Surrogate-model predictions for possibly hypothetical materials (not first-principles results)

[ML-PBEsol with spin–orbit coupling] Fe2NbC3 in P-3m1: room-temperature resistivity = 67 μΩ-cm
[ML-r²SCAN] HfWB2 in Pnma: compression modulus = 272 GPa
[ML-HSE06 with spin-orbit coupling where it matters, averaged at 300 K, over all directions] zinc silicon arsenide in Pmc2_1, carriers: holes: average effective mass of holes with the HSE06 hybrid functional = 0.317 m0
[ML-r2SCAN+rVV10] Sr3La3Ag3Sn2TeSe12 in P-1 (remark: without LO-TO splitting): highest-frequency Γ mode without LO–TO splitting = 231 1/cm
[ML-HSE06 with spin–orbit coupling] In0.3125Al0.6875As/In0.5Al0.5P on In0.375Al0.625As(001) (remark: this method failed a lab check): band offset CBM(In0.5Al0.5P) − CBM(In0.3125Al0.6875As) = -0.22 eV
[ML-r²SCAN] amorphous SiO2/HfO2 with a mixed-oxide dipole layer (75% Sr, 25% Te) (remark: a learned potential made the glass; this method failed a lab check; the HfO2 is largely crystalline): shift in threshold voltage = -1.024 V
[ML-r²SCAN] C16H12CuN8 in C2/c: predicted energy gap = 1.63 eV
[ML-r2SCAN+rVV10] Cu3Au(111)–SrMoO4(112) interface (remark: this method failed a lab check): ideal work of separation = 0.66 J/m2
[ML-r2SCAN+U and HSE06] PtTiSF6 in P-1: ε_inf = 3.18
[an ML model of a dielectric-dependent hybrid with spin–orbit coupling] Sr0.5Ca0.5SnO3/BaZrO3 on a (001) BaZr0.75Hf0.25O3 substrate (remark: this method failed a lab check): band offset VBM(Sr0.5Ca0.5SnO3) − VBM(BaZrO3) = -0.22 eV
[ML-r²SCAN] amorphous SiO2/HfO2 with an oxide layer of 50% Ac and 50% Ge (remark: a learned potential made the glass; this method failed a lab check; the HfO2 is largely crystalline): shift in threshold voltage = -0.412 V
[ML-r²SCAN] SrCo6Pt in P4/mmm: Drude plasma energy ħΩ_p = 4.23 eV
[ML-r2SCAN+rVV10] single-layer BiOCl contacted by Co(10-10): unrelaxed work of separation W_sep = 0.54 J/m2
[ML-HSE06] ordered La3TiAlTe3.5S3.5 in P6_3: predicted energy gap = 1.24 eV
[ML-r²SCAN] amorphous SiO2/HfO2 with a mixed-oxide dipole layer (75% P, 25% Pr) (remark: a learned potential made the glass; this method failed a lab check; the HfO2 is largely crystalline): shift in threshold voltage = -0.513 V
[ML-r2SCAN with HSE06's shift] amorphous Hf64La36 oxynitride with 47% N (remark: a learned potential made the glass; this method failed a lab check): predicted optical band gap Eg from the Tauc plot = 3.21 eV
[ML-r2SCANh] MgSc2HfO6 in R3: predicted energy gap = 6.19 eV
[ML-r2SCAN+rVV10 with HSE06 band edges] P21/m V2O5(001) on Immm Rb2PtS2(001): band offset VBM(V2O5) − VBM(Rb2PtS2) = -1.99 eV
[ML-r²SCAN] PdBi2 on Ge(100): interface energy = 0.64 J/m2
[ML-r²SCAN] F in Al at 900 K: ΔG_seg (bulk → GB) = -0.72 eV
[ML-r2SCAN+rVV10] ordered MnTe0.25Se0.75 in Cm: predicted energy gap = 1.64 eV
[ML-r²SCAN] GaMo4Se8 in Cmce: compression modulus = 66 GPa
[ML-r²SCAN] a-Ti79B21 (remark: a learned potential made the glass): E_form = -0.15 eV atom⁻¹
[ML-HSE06] La3GaCrS7 in P2_1, (100)-oriented surface, from the bulk band edges: ionization energy = 4.54 eV
[ML-r²SCAN] LaSe on H-terminated diamond(111): interface energy = -0.36 J/m2
[ML-r²SCAN] Ba2SrNpO6 in P2_1/c, (10-2)-oriented surface, from the bulk band edges: ionization energy = 3.79 eV
[ML-r²SCAN] Ag5Al6O12 in P-62m: predicted energy gap = 0.00 eV
[ML-r2SCAN+rVV10] Ga2Se3(010)/Li3P(0001) interface (remark: this method failed a lab check): ideal work of separation = 0.86 J/m2
[ML-r²SCAN] a-W60Hf40 (remark: a learned potential made the glass): material density = 16.04 g/cm3
[ML-HSE06] BaSn(SbO4)2 in C2/m, (110) surface, from the bulk band edges: ionization energy = 8.46 eV
[ML-HSE06] HgMnI2 in R-3m: predicted energy gap = 2.79 eV
[ML-r²SCAN] Li5GaS4 in P-42m, (100)-oriented surface: ionization energy = 5.50 eV